ML estimates for known or invented materials (not first-principles results):

ML-r2SCAN meta-GGA run on Bi4Ge3O12 (space group I-43d) finished: me* = 2.10 m0
ML-r2SCAN+rVV10 run on triclinic Si19H14N4OS (space group P-1, no. 2) finished: me* = 1.64 m0
ML-r2SCAN meta-GGA run on monoclinic Cr5HgS8 (space group C2/m, no. 12) finished: me* = 2.25 m0
ML-r2SCAN meta-GGA run on monoclinic BeB2SnN4 (space group Pc, no. 7) finished: me* = 0.45 m0
ML-r2SCAN+rVV10 run on monoclinic C4H8Cl3NO (space group Cc, no. 9) finished: me* = 6.2 m0
ML-r2SCAN+rVV10 run on orthorhombic As3H16C3S4 (space group Imm2, no. 44) finished: me* = 1.33 m0
ML-r2SCAN+rVV10 run on C13H8Br3CuTa2O (space group Pc) finished: me* = 4.0 m0
ML-HSE06 with spin-orbit coupling where it matters, over all directions run on Ca3CdZnAs2Se2 (space group R3m) finished: me* = 0.202 m0